Estimated by a model fitted to DFT

Formula  Functional  Remark  Work of separation W_sep [J m⁻²]
TaAs2(10-1) on TiSi2(010) (Cmcm)  surrogate r2SCAN+rVV10  -  2.3
MgB2(10-11) on Pd13Te3(111)  surrogate r2SCAN+rVV10  -  3.1
Th(110) on Cr2AlC(0001)  surrogate r2SCAN+rVV10  -  3.1
ScSi(111) on Nb(100)  surrogate r2SCAN+rVV10  -  3.2
TbMg(100) on CaS(100)  surrogate r2SCAN+rVV10  this method failed a lab check: work of separation  1
Na(110) on ThSe2(100)  surrogate r2SCAN+rVV10  this method failed a lab check: work of separation  0.9
Ir(100) on TaB2(0001)  surrogate r2SCAN+rVV10  -  7.2
Cd(0001) on ZnO(11−20) (wurtzite structure)  surrogate r2SCAN+rVV10  this method failed a lab check: a work of adhesion's change between two substrates  0.9